{"formula": "Co1 Mn2 Zn1(152) surface", "sg": "Imm2, No. 44", "xc": "ML-RPBE", "adsorption energy of N by RPBE [eV]": -0.84}
{"formula": "LaCuOSe(100)/cubic LaAlO3(110) junction", "xc": "ML-r2SCAN+rVV10", "remark": "this method failed a lab check", "work of separation [J/m²]": 1.03}
{"formula": "Nb2 V3(001) surface", "sg": "I4/mmm, No. 139", "xc": "ML-DFT-r2SCAN", "work function [eV]": 3.67}
{"formula": "La2Mg2Pt3Au3", "sg": "Amm2", "xc": "ML-DFT-r2SCAN", "resistivity at 300 K [μΩ cm]": 29.0}
{"formula": "Mg4Zn12TeS15", "sg": "R3m", "xc": "ML-r2SCAN+D4", "estimated band gap [eV]": 1.95}
{"formula": "In1 K1 O2", "sg": "Pbcm, No. 57", "xc": "ML-DFT-r2SCAN", "energy of formation [eV per atom]": -1.77}
{"formula": "Ag3 La6 N2(213) surface", "sg": "I4/mmm, No. 139", "xc": "ML-RPBE", "adsorption energy of OH by RPBE [eV]": -2.17}
{"formula": "MnPt4Ca3", "sg": "I4/mmm", "xc": "ML-DFT-r2SCAN", "shear modulus [GPa]": 41.1}
{"formula": "amorphous Ge49La7Te40Se4", "xc": "ML-r2SCAN with HSE06's shift", "remark": "a learned potential made the glass; this method failed a lab check", "estimated Tauc gap [eV]": 0.49}
{"formula": "Ba1 Dy1 S4 Y1", "sg": "Imma, No. 74", "xc": "ML-DFT-r2SCAN", "shear modulus [GPa]": 20.5}
{"formula": "As1 B1 F12 In4 Zn1", "sg": "Pm, No. 6", "xc": "ML-r2SCAN+rVV10", "hole mass [m_e]": 1.85}
{"formula": "Ba2 In1 O5 Sc1", "sg": "Imma, No. 74", "case": "temp. 300 K", "xc": "ML-r2SCAN+U", "isotopically pure lattice thermal conductivity [W/(m K)]": 2.37}